A fitted model's guesses for possibly hypothetical materials

At the ML-r²SCAN level, Ir on α-Ga2O3(0001) shows an areal energy density of the interface of 2.64 J m⁻².
At the ML-r²SCAN level, the EuSi₂–AlGaN₂(0001̄) interface shows an areal energy density of the interface of 0.76 J m⁻².
According to ML-r²SCAN, the Pt₃Si–AlP(001) interface has an areal energy density of the interface of 0.17 J m⁻².
According to ML-r²SCAN, NbGe2 on AlGaAs2(110) has an areal energy density of the interface of 1.15 J m⁻².
At the ML-r²SCAN level, the WB₂–β-Ga₂O₃(100) interface shows an areal energy density of the interface of 1.88 J m⁻².
According to ML-r²SCAN, the Lu–Si(001) interface, with Pt segregation has an areal energy density of the interface of -1.93 J m⁻².
At the ML-r²SCAN level, the NbTe₂–diamond(001) interface shows an areal energy density of the interface of 4.35 J m⁻².
At the ML-r²SCAN level, the Ru₂Si–3C-SiC(001) interface shows an areal energy density of the interface of 1.61 J m⁻².
According to ML-r²SCAN, the MgB₂–Ga₂AsP(110) interface has an areal energy density of the interface of 0.79 J m⁻².
At the ML-r²SCAN level, the NiAl–Si(001) interface, with H segregation shows an areal energy density of the interface of 1.14 J m⁻².
According to ML-r²SCAN, Ni3Sn4 on 3C-SiC(001) has an areal energy density of the interface of 1.71 J m⁻².
At the ML-r²SCAN level, the LaIr₂–InAlP₂(110) interface shows an areal energy density of the interface of 0.10 J m⁻².